Estimates for ideal, clean interfaces

compound	theory	remark	result
Cmcm ScGe(111) on Fm-3m CdF2(111)	ML-r2SCAN+rVV10	this method failed a lab check: work of separation	separation work 1.47 J/m^2
Fm-3m Ag(111) on C2/c BiVO4(11-1)	ML-r2SCAN+rVV10	this method failed a lab check: work of separation	separation work 0.7 J/m^2
Pnma Sr2Sn(001) on Immm Sr2PdO3(001)	ML-r2SCAN+rVV10	-	separation work 0.87 J/m^2
P41212 TeO2(100) on Pnma ThS2(011)	ML-r2SCAN+rVV10	-	separation work 0.94 J/m^2
MAX-phase Ti2GaN(0001) deposited on hexagonal AlN(10-10)	ML-r2SCAN+rVV10	this method failed a lab check: work of separation	separation work 3.69 J/m^2
tetragonal TaAs(001) deposited on rhombohedral CaCN2(11-20)	ML-r2SCAN+rVV10	this method failed a lab check: work of separation	separation work 0.16 J/m^2
Re(0001) on AlPO4(10−12) (berlinite structure)	ML-r2SCAN+rVV10	this method failed a lab check: a work of adhesion's change between two substrates	ideal work of separation (W_sep) 1.02 J/m^2
β-Mo2N(101) deposited on cubic RbAu(110)	ML-r2SCAN+rVV10	this method failed a lab check: work of separation	separation work 1.64 J/m^2
trigonal Ti2O(0001) deposited on hexagonal YGa2(10-11)	ML-r2SCAN+rVV10	-	separation work 3.17 J/m^2
Cmcm NiB(110) on Cmcm LaRh(001)	ML-r2SCAN+rVV10	-	separation work 3.19 J/m^2
hexagonal Ti2GaC(0001) deposited on trigonal La2O3(01-11)	ML-r2SCAN+rVV10	this method failed a lab check: work of separation	separation work 1.81 J/m^2
CuPd(110) on Li2O(111) (antifluorite structure)	ML-r2SCAN+rVV10	this method failed a lab check: a work of adhesion's change between two substrates	ideal work of separation (W_sep) 0.87 J/m^2